{"compound": "PaAsS", "space_group": "Pbam", "system": "(010) surface", "method": "ML-r2SCAN", "electron work function [eV]": 4.52}
{"compound": "Cu4CoMn6Li2O16", "space_group": "C2/c", "method": "ML-r2SCAN+U", "G [GPa]": 64}